P2₁/c LaTaO₄ (001)/F4̄3m ZnS (110); ML-r²SCAN+rVV10 (remark: this method failed a lab check); work of interfacial separation 0.9 J/m^2